Approximate values from a learned model (not calculations)

crystal & space group & case & theory & result \\
\hline
cesium nitride (Cs$_{3}$N) & Pm$\bar{3}$m & diffusion of interstitial Cs, ion charge: 1, path: the easiest & ML-r2SCAN on a learned potential's paths & migration barrier 0.1 eV \\
Co$_{3}$(O$_{2}$)F$_{13}$ & C2 & - & ML-r2SCAN+U+rVV10 & predicted E$_{gap}$ 0.8 eV \\
Sr$_{6}$Ta$_{2}$In$_{4}$As$_{6}$P$_{3}$ & R$\bar{3}$m & - & ML-r2SCAN+rVV10 & Drude plasma frequency 1.8 eV \\
Al3InGa5Sb9 & R3m & - & ML-r2SCAN+rVV10 & bulk modulus B 55 GPa \\